These calculated values have been blurred a little, so none is exact.

The approximate HSE number for the binding energy for p-type limit, E$_{F}$ = E$_{v}$ (positive means attraction) of the P$_{\mathrm{Si}}$-O$_{\mathrm{i}}$ complex in Si-I is about 0.49 eV.
In the approximate HSE description of Hf on Ge's site next to Si on Ge's site in α-quartz GeO2 (P3121), the binding energy for n-type limit, E$_{F}$ = E$_{c}$ (positive means attraction) is -0.12 eV.
Approximate PBE0 predicts the binding energy for (Nb$_{\mathrm{Hf}}$–Sr$_{\mathrm{Hf}}$)$^{2-}$ formed from Nb$_{\mathrm{Hf}}^{0}$ + Sr$_{\mathrm{Hf}}^{2-}$ (positive means attraction) for the Nb$_{\mathrm{Hf}}$-Sr$_{\mathrm{Hf}}$ complex in monoclinic HfO$_{2}$ (#14) to be 0.3 eV.
For the Se$_{\mathrm{As}}$-Si$_{\mathrm{Ga}}$ complex in zinc-blende GaAs, the binding energy for n-type limit, E$_{F}$ = E$_{c}$ (positive means attraction) expected from approximate HSE is about -0.54 eV.
